Neural-network predictions for materials that may not exist:

rhombohedral Mg13Y6F43 (space group R3) by ML-r2SCAN shifted to the HSE06 gap → long-wavelength birefringence 0.027
I-42d SiO2(110) on Pn-3m Cu2O(110) by ML-r2SCAN+rVV10 with HSE06 band edges → conduction band offset Ec(film) − Ec(substrate) 2.0 eV
tetragonal CaIr2PtSn (space group P4/nmm) by ML-DFT (r2SCAN) → energy of the lowest plasmon mode 13 eV
monoclinic GdY3O6 (space group C2), at a temperature of 300 K by ML-DFT (r2SCAN) → frequency below which phonons contribute 90% of κL 115 cm-1